Estimated by a model fitted to DFT

Within ML-predicted hybrid DFT (HSE06), a nearest-neighbor Co_i–F_i pair in Mg1 O1 (Fm-3m) (remark: shallow levels aren't counted) is found to have a charge-state transition level (2+/1+) referenced to the VBM of 1.32 eV.
Ag on Al's site next to Zn on Al's site in α-Al2O3 (R-3c) was studied in ML-predicted hybrid DFT (HSE06) (remark: shallow levels aren't counted), where its charge-state transition level (0/1−) referenced to the VBM equals 1.08 eV.